Estimates, from a fitted model

For each compound: ML-estimated bulk modulus B [GPa]; ML-estimated Debye temperature [kelvins]
Os4Rh 367 460
OsSi2 222 490
HoO4Sb 167 420
HfCrNi 160 330
Al2.01SiH0.43O3.92F2.08 140 780
Y2.85Gd0.15Fe5O12 162 550
YbSiBiO5 115 390
IrPd2 240 340